* junction between GaAsSb (Sb content 37.5%) and InP on a (001) GaAs₀.₉₃₇₅Sb₀.₀₆₂₅ substrate: ML-HSE06 with spin–orbit coupling (remark: this method failed a lab check) valence band offset ΔEv (positive if lower in InP) 0.81 eV
* junction between ZnSTe (Te content 50%) and ZnMgSe (Zn content 93.75%) on a (110) InP substrate: ML-HSE06 with spin–orbit coupling (remark: this method failed a lab check) valence band offset ΔEv (positive if lower in Zn₀.₉₃₇₅Mg₀.₀₆₂₅Se) 0.44 eV
* junction between GaP and AlAsP (P content 6.25%) on a (001) GaAs substrate: ML-HSE06 with spin–orbit coupling (remark: this method failed a lab check) valence band offset ΔEv (positive if lower in AlAs₀.₉₃₇₅P₀.₀₆₂₅) 0.32 eV
* junction between InGaAs (In content 56.25%) and Ge on a (110) GaAs substrate: ML-HSE06 with spin–orbit coupling (remark: this method failed a lab check) valence band offset ΔEv (positive if lower in Ge) -0.30 eV
* junction between ZnSeTe (Te content 31.25%) and Ge on a (001) GaAs substrate: ML-HSE06 with spin–orbit coupling (remark: this method failed a lab check) valence band offset ΔEv (positive if lower in Ge) -0.94 eV
* Si0.96875Sn0.03125/InAs0.3125P0.6875 on InP(001): ML-HSE06 with spin–orbit coupling (remark: this method failed a lab check) valence band offset ΔEv (positive if lower in InAs₀.₃₁₂₅P₀.₆₈₇₅) 0.29 eV
* junction between In₀.₈₁₂₅Al₀.₁₂₅Ga₀.₀₆₂₅As and GaAsSb (Sb content 93.75%) on a (001) InP substrate: ML-HSE06 with spin–orbit coupling (remark: this method failed a lab check) valence band offset ΔEv (positive if lower in GaAs₀.₀₆₂₅Sb₀.₉₃₇₅) -0.78 eV
* junction between InGaSb (In content 31.25%) and InGaSb (In content 6.25%) on a (001) CdSe substrate: ML-HSE06 with spin–orbit coupling (remark: this method failed a lab check) valence band offset ΔEv (positive if lower in In₀.₀₆₂₅Ga₀.₉₃₇₅Sb) 0.08 eV
* junction between InAsP (P content 81.25%) and InAlAs (In content 12.5%) on a (001) GaAs substrate: ML-HSE06 with spin–orbit coupling (remark: this method failed a lab check) valence band offset ΔEv (positive if lower in In₀.₁₂₅Al₀.₈₇₅As) 0.26 eV
* junction between In₀.₃₇₅Ga₀.₆₂₅As₀.₈₁₂₅P₀.₁₈₇₅ and AlGaSb (Al content 37.5%) on a (110) InP substrate: ML-HSE06 with spin–orbit coupling (remark: this method failed a lab check) valence band offset ΔEv (positive if lower in Al₀.₃₇₅Ga₀.₆₂₅Sb) -0.73 eV
* junction between AlGaN (Al content 18.75%) and ZnO on a (101̄0) GaN substrate: ML-HSE06 with spin–orbit coupling (remark: this method failed a lab check) valence band offset ΔEv (positive if lower in ZnO) -0.18 eV
* junction between Hg₀.₀₆₂₅Zn₀.₇₅Cd₀.₁₈₇₅S₀.₇₅Te₀.₂₅ and Ge on a (110) Ge substrate: ML-HSE06 with spin–orbit coupling (remark: this method failed a lab check) valence band offset ΔEv (positive if lower in Ge) -1.28 eV